# ML estimates for known or invented materials (not simulated directly)

We ran ML-r2SCAN meta-GGA on Tb4Rh7As6 in Im-3m, no. 229 and found that its resistivity ρ at 300 K is 95 μΩ-cm. When the (221) surface of Nb5Pt3 in Cmmm is calculated with ML-RPBE, the adsorption energy of CO calculated with the RPBE functional is -2.22 eV. We ran ML-r2SCAN meta-GGA on GdSc6Ga2SeO2 in P1 and found that its bulk modulus is 93 GPa. When melt-quenched amorphous Ga14Sb26Te39Se21 is calculated with ML-r2SCAN+D3 (remark: a learned potential made the glass), the E_form is -0.19 eV per atom. When the Rh(Pb) alloy at 400 K is calculated with ML-r2SCAN meta-GGA, the free energy of solute segregation to grain boundaries is -0.91 eV. When the In0.1875Ga0.8125Sb/In0.8125Al0.1875As0.3125P0.6875 interface, coherently strained to (001)-oriented In0.875Al0.125As is calculated with ML-HSE06 with spin–orbit coupling (remark: this method failed a lab check), the barrier height for holes going from In0.1875Ga0.8125Sb to In0.8125Al0.1875As0.3125P0.6875 is 0.99 eV. We ran ML-r2SCAN meta-GGA on CaV2O6 (100) in C2/m, no. 12 and found that its ionisation energy is 8.27 eV. We ran ML-RPBE on Na3TaC2N2 (01-18) in R-3m, no. 166 and found that its ΔE_N (RPBE) is 0.75 eV. We ran ML-r2SCAN+rVV10 on Ba3Pt4Sb4 (011) in Immm, no. 71 and found that its vacuum work function is 2.62 eV. We ran ML-r2SCAN+rVV10 with HSE06 band edges on Sr2Nb2O7 (010) with a Sr2ZnN2 (001) overlayer and found that its barrier height for holes going from Sr2ZnN2 to Sr2Nb2O7 is 3.49 eV. When KMgBaF6 in C2/c, no. 15 is calculated with ML-r2SCAN+U, the me* is 19.7 m0. We ran ML-r2SCAN meta-GGA on a neutral missing Ni atom in ErNiGe3 in Cmmm, no. 65 (Ni-rich conditions) and found that its E_form is 1.26 eV.